ML-DFT (r2SCAN) gives La2GaAl6Si4 (R-3m) a reflectivity (650 nm) of 52 %.
ML-DFT (r2SCAN) gives Ti5In3Se (P63/mcm) a hyperbolic spectral bandwidth Δ(ħω) of 0.00 eV.
ML-r²SCAN + SOC gives triclinic C₉H₁₁Br₂FO₂ (P-1) a spin-orbit-induced spin splitting in the conduction band of 0 meV.
ML-DFT (r2SCAN) predicts that orthorhombic magnesium palladium oxide Mg₂PdO₄ (Imma) has a ⟨ω_ph⟩ of 409 cm^-1.